Learned estimates of DFT results for known or invented materials (not simulated directly)

ML-r²SCAN gives yttrium pyrogermanate (P2$_1$/c, monoclinic) an ε(0) of 10.1.

ML-r2SCAN+rVV10 and PBEsol+U gives Cr1 S4 Sb1 (C2/m, monoclinic) an ε(0) of 15.0.

ML-r2SCAN and r2SCAN+rVV10 gives Cu2 O4 W1 (Fddd, orthorhombic) an ε(0) of 7.6.

ML-r2SCANh gives Ac2 H4 Mg1 S3 Sr1 (P$\bar{4}$2$_1$m, tetragonal) an ε(0) of 12.8.

ML-r2SCAN and r2SCAN+rVV10 predicts that N2 S1 Te2 Y4 (C2/m, monoclinic) has an ε(0) of 16.6.

ML-HSE gives strontium metaphosphate (P$\bar{1}$, triclinic) an ε(0) of 6.9.

ML-r²SCAN gives Bi1 Li1 O2 (Cm, monoclinic) an ε(0) of 22.9.

ML-r²SCAN gives Rb$_2$Zn(H$_2$P$_2$O$_7$)$_2$·2H$_2$O (P$\bar{1}$, triclinic) an ε(0) of 5.59.

ML-r²SCAN predicts that La2 O4 Sr1 (Cmce, orthorhombic) has an ε(0) of 28.4.

ML-r2SCAN+U, with HSE06's ε∞ predicts that Co1 Ge2 Mn1 O6 (C2/c, monoclinic) has an ε(0) of 9.3.

ML-r²SCAN predicts that Li9 Mg1 Sc3 Se12 Zn2 (R$\bar{3}$, rhombohedral) has an ε(0) of 17.0.

ML-r2SCANh gives Fe1 Mg3 S4 (P$\bar{4}$3m, cubic) an ε(0) of 6.6.

ML-r2SCAN+U and HSE06 predicts that CaFeBr5 (P21/c) has an ε(0) of 6.41.

ML-r²SCAN gives Fr4 O9 Rb2 Zr3 (Pnma, orthorhombic) an ε(0) of 11.6.

ML-r2SCAN and r2SCAN+rVV10 predicts that As1 Se3 Y1 (P2$_1$/m, monoclinic) has an ε(0) of 19.0.

ML-r2SCAN and r2SCAN+rVV10 gives Hg3 Rb2 S8 Sn2 (P$\bar{1}$, triclinic) an ε(0) of 10.9.